We used a machine-learned model to estimate what the named method would give for every value below; these are not calculations or measurements. Some random noise has been added.

In this work, the cluster binding energy (isolated neutral vacancy and dopants minus the neutral cluster) for a vacancy with one S and three B on neighbouring lattice sites in Ge (Fd-3m) at the estimated HSE06 level is 2.45 eV.
Estimated HSE06 puts the pairing energy (isolated neutral defects minus neutral pair, positive if bound) for a defect pair in Ge with Mg on the Ge sublattice next to Se on the Ge sublattice at about 2.58 eV.
The estimated HSE06 functional places the binding energy (separated minus paired, all defects neutral) for the nearest-neighbour pair of a single Ta interstitial and As on a host lattice site in silicon at 0.30 eV.
Note on an extra C atom between lattice sites as a nearest neighbour of one Ag atom in an interstitial position in SiGe: neutral-pair binding energy with estimated HSE06 is 0.89 eV.
Turning to an extra Zn atom between lattice sites attached to the N3V complex in Si (remark: all defects neutral), the estimated HSE06 interstitial trapping energy amounts to 3.0 eV.
As for a single Cu atom replacing Ge immediately neighbouring F at a site normally held by Ge in Ge, the binding energy (energy released when two neutral defects form a neutral pair) with estimated HSE06 comes out at 1.6 eV.
For the first-neighbour pair formed by the Pd-on-Si substitution and the Sr-on-Si substitution in SiGe, ordered as zinc blende (the real alloy is random), the neutral binding energy (referenced to the two isolated neutral defects, positive if pairing is favoured) at the estimated HSE06 level of theory is about 1.0 eV.
[estimated HSE06] The defect-pair binding energy for the first-neighbour pair formed by substitutional Mo on the Si site and Zr at a site normally held by Si in silicon (remark: all defects neutral) is 2.24 eV.
Estimated HSE06 predicts the interstitial binding energy (relative to the existing neutral cluster and a distant neutral interstitial, positive if bound) for a single N interstitial held at a vacancy with four Bi on neighbouring lattice sites in silicon to be 0.72 eV.
Note that the estimated HSE06 total complex binding energy (summed formation energies of the neutral constituents minus that of the neutral cluster) for the vacancy-dopant cluster Sn2Ga2V in silicon is about 4.9 eV.
